# ML estimates for real and hypothetical materials (not calculations)

Q: What does ML-r2SCAN give for Ti2Mn2Cu2GaAl [#21]?
A: The elastic constant (C66) is 43.9 GPa.

Q: What does ML-r2SCAN+rVV10 give for La12Mg2In2FeSe [#123]?
A: The formation energy with spin-orbit coupling is -0.34 eV/atom.

Task: estimate the ML-r2SCAN result for SnGa2As2O7 [#155].
Answer: vibrational free energy (1000 K) -264 meV/atom

Q: What does ML-r2SCAN with HSE06 band edges give for Cs on Al's site in CsAlSi3P4 [P21/m] (in the growth that favours it most) (remark: further charges may be stable)?
A: The formation energy with Fermi level at valence band top (charge 0) is 3.55 eV.

Task: estimate the ML-r2SCAN result for NbPdTiCu [#119].
Answer: interband ε2 (3 eV) 16.1

Q: What does ML-r2SCAN give for ScMg2In5 [#139]?
A: The resistivity times mean free path is 11.8 ×10⁻¹⁶ Ω m².

Q: What does ML-r2SCAN+rVV10 give for TlBiCuBr6 [C2]?
A: The distance to the next valence band of its spin is 0.095 eV.

Q: What does ML-r2SCAN+rVV10 give for SnCN2 [Cm]?
A: The elastic constant (C11) is 50 GPa.

Q: What does ML-r2SCAN give for In3(SnF4)F2 [#63]?
A: The r2SCAN gap without the coupling is 1.26 eV.

Q: What does ML-r2SCAN give for Li2(SH)(TeH) [#6]?
A: The distance to the next valence band is 0.269 eV.

Task: estimate the ML-r2SCAN result for Mg2MnIn9Co6 [#63].
Answer: highest plasma frequency 2.88 eV

Task: estimate the ML-r2SCAN+rVV10 result for Y2CoC2 [Pnma].
Answer: size of the spin polarisation at Fermi level 1.0 %